A machine-learned model estimated all of the following values to approximate the stated functional; they are not calculations or measurements. Some random noise has been added.

With ML-r2SCAN, the relaxed work of separation for the Tl(0001)-on-TaSi2(10-11) (C40 structure) interface carrying a sheet density of 4.1e14 Mn atoms per cm² (remark: not checked against measurements) is 1.6 J/m².
Within ML-r2SCAN+rVV10, the interfacial work of separation (both surfaces relaxed, impurity retained by the one that binds it more strongly) for Ca(111)/bixbyite-type Sc2O3(110) with a sheet density of 5.1e14 O atoms per cm² between film and substrate (remark: this method failed a lab check: a work of adhesion's change between two substrates) comes to 1.9 J/m².
The relaxed work of separation (impurity left on the energetically preferred surface) that ML-r2SCAN assigns to the Ag(111)/RuO2(110) (rutile structure) boundary decorated with 6.8e14 H atoms per square centimetre (remark: not checked against measurements) is about 0.72 J/m2.
When the TiN(001)/CrB-type NbB(010) interface with O at a coverage of 1/4 ML (remark: not checked against measurements) is treated with ML-r2SCAN, the relaxed separation work is 0.95 J/m².
ML-r2SCAN predicts the interfacial work of separation for the interface between Ta(110) and baddeleyite-type HfO2(001) containing 1.1e15 atoms/cm² of F (remark: not checked against measurements) to be 0.9 J/m2.
With exchange and correlation described by ML-r2SCAN+rVV10, the relaxed film-substrate work of separation for the Mo(110)/tetragonal zirconia-type HfO2(101) interface with 10.4 O atoms per square nanometre (remark: this method failed a lab check: a work of adhesion's change between two substrates) is 1.66 J/m².
For a system consisting of an overlayer of Os(0001) on B-type pentoxide-type Nb2O5(111) with 4.0 atoms of O per square nanometre at the buried interface (remark: not checked against measurements), the ML-r2SCAN work of separation is 0.9 J/m².
The table lists the ML-r2SCAN relaxed adhesion energy (work per area to split the interface, minimized over which surface keeps the impurity) for a film of Rh(111) on Pt-ended PtCoO2(0001) (delafossite structure) with 0.43 ML of N at the interface (remark: not checked against measurements) as 3.68 J/m².
